These calculated values have been blurred a little, so none is exact.

The approximate hybrid DFT (HSE06) result for the maximum E_saddle among steps that move the dopant of migration of the S_O–V_O pair in garnet Y3Al5O12 (q = +2) is 1.18 eV.
Within approximate DFT (r2SCAN), the maximum E_saddle among steps that move the dopant for migration of the Be_Zn–V_Zn pair in zinc-blende ZnTe (q = -2) comes to about 1.16 eV.
In the approximate DFT (r2SCAN) description of migration of the Pd_Nb–V_Nb pair in bcc Nb, the maximum E_saddle among steps that move the dopant is about 1.55 eV.
Evaluating the maximum E_saddle among steps that move the dopant for migration of the Cl_O–V_O pair in θ-Al2O3 (q = +3) with approximate DFT (r2SCAN) gives about 2.45 eV.
